CaLa2YMg4Fe2 (Pmm2); ML-DFT (r2SCAN); Poisson ratio 0.265
barium hexathiohypodiphosphate (P2_1/c), fluorine substitutional on sulfur, in the growth limit that most favours this defect; ML-r2SCAN+rVV10 with HSE06 band edges (remark: further charges may be stable); formation energy (charge +1, Fermi level at VBM) -0.46 eV
Ag4(SO4)Se (P2_13); ML-DFT (r2SCAN); specific heat at constant volume at 298 K 0.329 J/g·K
CsBaYB6O12 (R3); ML-r2SCAN shifted to the HSE06 gap; ν_d 69
CaTi2SO8 (C2/m); ML-hybrid DFT (HSE06); predicted smallest valence-to-conduction band separation at the same k-point 3.89 eV
Sc2CuC2 (I4/mmm), (001)-oriented surface; ML-DFT (r2SCAN); direction-averaged surface stress (tensile positive) 2.59 N/m
NaNpO2(OH)2 (P2_12_12_1); ML-DFT (r2SCAN); m_h* (∥ c) 16.3 m0
Ni12Sb3Si2 (P-6m2); ML-r2SCAN+rVV10; cell volume per atom 12.2 Å³ per atom